Estimated by a model fitted to DFT

When Ge_i in the +2 charge state in TiO2 (I41/amd) (anatase) is calculated with ML-predicted r2SCAN, the migration enthalpy is 1.13 eV. When C on interstitial sites with charge -2 in Ga2O3 (β-phase) is calculated with ML-r2SCAN, the rate-limiting migration barrier is 1.48 eV. When Br hopping via vacancies in ZnS (F-43m) (zinc-blende, on S's site, paired with a vacancy of S, charge +3) is calculated with surrogate r2SCAN, the migration enthalpy is 1.72 eV. When interstitial Ba atoms [+2] in Si (diamond-cubic) is calculated with surrogate r2SCAN, the kinetic barrier to long-range diffusion is 1.4 eV. We ran ML-r2SCAN on Al-site Sr with an adjacent Al vacancy carrying total charge -4 in Al2O3 (θ-phase) and found that its migration energy is 3 eV. We ran ML-r2SCAN on the Ge interstitial in the 0 charge state in WSe2 (bulk 2H) and found that its rate-limiting migration barrier is 0.93 eV. We ran ML-estimated r2SCAN on P_i with charge +5 in zinc-blende CdTe and found that its migration energy is 1.75 eV. When the +2 state of C on the O site paired with a O vacancy in SnO2 (P42/mnm) (rutile) is calculated with ML-predicted r2SCAN, the diffusion barrier is 2 eV. We ran estimated r2SCAN on the interstitial N atom in Nb (bcc) and found that its energy barrier for diffusion (excluding formation) is 1.29 eV. When interstitially diffusing Be in the 0 charge state in SnO (tetragonal) is calculated with surrogate r2SCAN, the rate-limiting migration barrier is 0.95 eV.